Estimated by a model fitted to DFT

Calculations on diffusion of zinc-site tungsten via zinc vacancies in cubic ZnS [F-43m] (zinc-blende, q = -3) with ML-r2SCAN yield a migration barrier of 1.79 eV.
With ML-estimated HSE06, we obtain for diffusion of gallium-site carbon via gallium vacancies in cubic GaP [F-43m] (zinc-blende, q = -2) a migration barrier of 2.93 eV.
Calculations on vanadium migration by the vacancy mechanism in Si [Fd-3m] (diamond-cubic, on Si's site, paired with a vacancy of Si, charge +2) with ML-r2SCAN yield a migration barrier of 1.89 eV.
With ML-estimated r2SCAN, we obtain for barium hopping between interstitial positions in monoclinic Ga2O3 [C2/m] (β-phase, q = +2) a migration barrier of 1.13 eV.